Surrogate-model predictions for known or invented materials (not first-principles results)

[ML-r2SCAN+rVV10] SnCdTe2 in P-4m2, no. 115: vib. free energy (200 K) = -30 meV per atom
[ML-r2SCAN+rVV10] GdPdBi in F-43m: vib. free energy (200 K) = -16 meV per atom
[ML-r²SCAN] Ba2HoRuO6 in P21/c, no. 14: vib. free energy (200 K) = 37 meV per atom
[ML-r²SCAN] CaB5O7F3 in Cmc21: vib. free energy (200 K) = 109 meV per atom
[ML-r²SCAN] Na2PtS2 in Cmc21, no. 36: vib. free energy (200 K) = 12 meV per atom
[ML-r²SCAN] ScNiGe in P63mc, no. 186: vib. free energy (200 K) = 14 meV per atom
[ML-r2SCAN+rVV10] MnIBr in Imma, no. 74: vib. free energy (200 K) = -19 meV per atom
[ML-r²SCAN] Rh2NiAl in P4/mmm, no. 123: vib. free energy (200 K) = 21 meV per atom
[ML-r²SCAN] Zr4Co2N in Fd-3m, no. 227: vib. free energy (200 K) = 20 meV per atom
[ML-r2SCAN+U] Mg3V7Fe2O21 in P42/mmc, no. 131: vib. free energy (200 K) = 65 meV per atom
[ML-r²SCAN] AgAu3 in Cm: vib. free energy (200 K) = -28 meV per atom
[ML-r2SCAN+rVV10] CrInAgF6 in P-1, no. 2: vib. free energy (200 K) = 26 meV per atom
[ML-r2SCAN+rVV10] CdThBr6 in Pmma, no. 51: vib. free energy (200 K) = -22 meV per atom
[ML-r²SCAN] Nd6UO8 in Cm: vib. free energy (200 K) = 28 meV per atom
[ML-r²SCAN] La2AgTiS5 in Cmc21: vib. free energy (200 K) = 11 meV per atom
[ML-r²SCAN] KNd2NbO6 in C2/m, no. 12: vib. free energy (200 K) = 46 meV per atom
[ML-r²SCAN] Si5Sn2As in P21/m, no. 11: vib. free energy (200 K) = 26 meV per atom
[ML-r²SCAN] Sr2AlAsO6 in Fm-3m: vib. free energy (200 K) = 60 meV per atom
[ML-r²SCAN] CuSe in Cmcm, no. 63: vib. free energy (200 K) = -5 meV per atom
[ML-r²SCAN] CdK2O2 in P-3m1, no. 164: vib. free energy (200 K) = 13 meV per atom
[ML-r²SCAN] Nb4Ni2C in Fd-3m: vib. free energy (200 K) = 29 meV per atom
[ML-r²SCAN] Ac15GdO24 in C2, no. 5: vib. free energy (200 K) = 26 meV per atom
[ML-r²SCAN] PbSrGeF6 in Cmce: vib. free energy (200 K) = 14 meV per atom
[ML-r²SCAN] HfRu7O16 in P4/mmm, no. 123: vib. free energy (200 K) = 64 meV per atom